Predictions of a model fitted to DFT for materials that may not exist:

With ML-r2SCAN+rVV10 with HSE06 band edges, we obtain for Pm-3m Sc3InN(111) on I-42d SiO2(110) (remark: this method failed a lab check) an electron barrier of 2.4 eV.
Calculations on Zn2V2O7(110) contacted by CuAl(001) with ML-r2SCAN+rVV10 with HSE06 band edges (remark: this method failed a lab check) yield an electron barrier of 0.3 eV.
With ML-r2SCAN+rVV10 with HSE06 band edges, we obtain for CaCO3(0001) contacted by δ-NbN(100) (remark: this method failed a lab check) an electron barrier of 2.4 eV.
With ML-r2SCAN+rVV10 with HSE06 band edges, we obtain for Pm-3n Nb3Pt(110) on Fm-3m CaS(100) (remark: this method failed a lab check) an electron barrier of 0.5 eV.
Calculations on AgAlTe2(110) contacted by Al(111), lattice match 3 with ML-r2SCAN+rVV10 with HSE06 band edges (remark: this method failed a lab check) yield an electron barrier of 1.0 eV.
Calculations on SrTa2O6(100) contacted by Pt(111) with ML-r2SCAN+rVV10 with HSE06 band edges (remark: this method failed a lab check) yield an electron barrier of 1.3 eV.
With ML-r2SCAN+rVV10 with HSE06 band edges, we obtain for MgO(100) contacted by WC(10-11) (remark: this method failed a lab check) an electron barrier of 2.6 eV.
Calculations on P63/mmc Ti(10-10) on Fd-3m MgAl2O4(111) with ML-r2SCAN+rVV10 with HSE06 band edges (remark: this method failed a lab check) yield an electron barrier of 2.0 eV.